Estimates for ideal, clean interfaces

compound  functional  remark  work of separation [J/m²]
cubic ZnAl2O4(111) with a cubic Cu2O(111) overlayer  estimated r2SCAN+rVV10  -  2.08
tetragonal TaRu(111) with a rhombohedral Ti2O3(0001) overlayer  estimated r2SCAN+rVV10  -  2.93
W(100) [Pm-3n] with a cubic PdGa(111) overlayer  estimated r2SCAN+rVV10  -  4.37
Fd-3m HfMo2(100) on I-43d Bi4Ge3O12(100)  estimated r2SCAN+rVV10  this method failed a lab check: work of separation  3.53
rhombohedral Cr2O3(01-12) with an orthorhombic ZnGeN2(010) overlayer  estimated r2SCAN+rVV10  -  3.07
orthorhombic PdSi(011) with a hexagonal ThIr5(10-10) overlayer  estimated r2SCAN+rVV10  -  3.5
cubic GaAs(111)B with a trigonal SrMg2As2(0001) overlayer  estimated r2SCAN+rVV10  -  1.15
cubic YNiSb(100) with a tetragonal TaRu(101) overlayer  estimated r2SCAN+rVV10  this method failed a lab check: work of separation  2.89
tetragonal Ta5Ge3(110) with a hexagonal Re(10-11) overlayer  estimated r2SCAN+rVV10  -  5.59
tetragonal CaCrO4(110) with a trigonal Ag2F(01-11) overlayer  estimated r2SCAN+rVV10  this method failed a lab check: work of separation  0.75
tetragonal ZnF2(100) with a cubic GeTe(100) overlayer  estimated r2SCAN+rVV10  -  0.32
hexagonal Ta2GaC(0001) with a cubic VIr3(100) overlayer  estimated r2SCAN+rVV10  -  6.82
cubic TiN(100) with a tetragonal Pt2Si(112) overlayer  estimated r2SCAN+rVV10  -  1.76
orthorhombic TaB(001) with a tetragonal IrO2(101) overlayer  estimated r2SCAN+rVV10  -  4.31
I41md NbAs(001) on I4/m Nb5Se4(110)  estimated r2SCAN+rVV10  -  2.9
Fm-3m Co2FeAl(110) on Pnma ZrPtGe(001)  estimated r2SCAN+rVV10  -  3.59